Machine-learning estimates, not calculations

Ni3S2(10-11) on an YCo5(11-21) substrate by estimated r²SCAN+rVV10 → work of separation per unit area 2.72 J m⁻²
V2C(010) on a KBr(110) substrate by estimated r²SCAN+rVV10 (remark: this method failed a lab check: work of separation) → work of separation per unit area 0.81 J m⁻²
Pm-3m LaZn(100) on Cmcm VB(010) by estimated r²SCAN+rVV10 → work of separation per unit area 3.58 J m⁻²
ErMg(111) on a LaZn5(0001) substrate by estimated r²SCAN+rVV10 → work of separation per unit area 3.01 J m⁻²
CuAl2(211) on a Rh(111) substrate by estimated r²SCAN+rVV10 → work of separation per unit area 4.64 J m⁻²
In(101) on a Co2FeAl(111) substrate by estimated r²SCAN+rVV10 → work of separation per unit area 2.63 J m⁻²
LaPb3(110) on a RhF3(10-14) substrate by estimated r²SCAN+rVV10 (remark: this method failed a lab check: work of separation) → work of separation per unit area 4.21 J m⁻²
BaTe(100) on a SiS2(110) substrate by estimated r²SCAN+rVV10 → work of separation per unit area 0.22 J m⁻²
Au(100) on a KBr(100) substrate by estimated r²SCAN+rVV10 (remark: this method failed a lab check: work of separation) → work of separation per unit area 0.43 J m⁻²
Li2S(111) on a LiH(100) substrate by estimated r²SCAN+rVV10 → work of separation per unit area 0.32 J m⁻²
cubic La(100) on a Ti3AlC(100) substrate by estimated r²SCAN+rVV10 → work of separation per unit area 2.31 J m⁻²
Ru(0001) on a PbBrF(001) substrate by estimated r²SCAN+rVV10 (remark: this method failed a lab check: work of separation) → work of separation per unit area 0.64 J m⁻²
Fd-3m Gd2Sn2O7(110) on I4/mcm Ba3SiO5(112) by estimated r²SCAN+rVV10 → work of separation per unit area 0.94 J m⁻²
Pm(0001) on a CsH(100) substrate by estimated r²SCAN+rVV10 (remark: this method failed a lab check: work of separation) → work of separation per unit area 0.62 J m⁻²
Na3As(0001) on an InP(111)B substrate by estimated r²SCAN+rVV10 → work of separation per unit area 1.13 J m⁻²
NbP(101) on a MgBr2(0001) substrate by estimated r²SCAN+rVV10 (remark: this method failed a lab check: work of separation) → work of separation per unit area 0.24 J m⁻²
Pnnm OsSb2(110) on P63/mmc InGaO3(0001) by estimated r²SCAN+rVV10 → work of separation per unit area 1.01 J m⁻²
NdHg(111) on a Ti2GaC(0001) substrate by estimated r²SCAN+rVV10 → work of separation per unit area 3.01 J m⁻²
Ag(100) on a Ba2OTe(001) substrate by estimated r²SCAN+rVV10 (remark: this method failed a lab check: work of separation) → work of separation per unit area 0.63 J m⁻²
RbGeI3(100) on a PrOI(001) substrate by estimated r²SCAN+rVV10 → work of separation per unit area 0.18 J m⁻²
LaCu2(0001) on a Li3As(10-10) substrate by estimated r²SCAN+rVV10 (remark: this method failed a lab check: work of separation) → work of separation per unit area 1.27 J m⁻²
YPO4(110) on a ZrSiO4(110) substrate by estimated r²SCAN+rVV10 → work of separation per unit area 1.22 J m⁻²
BaAg5(10-10) on a ZrH2(101) substrate by estimated r²SCAN+rVV10 → work of separation per unit area 1.48 J m⁻²
Cu3Sn(021) on a BeO(10-10) substrate by estimated r²SCAN+rVV10 (remark: this method failed a lab check: work of separation) → work of separation per unit area 0.96 J m⁻²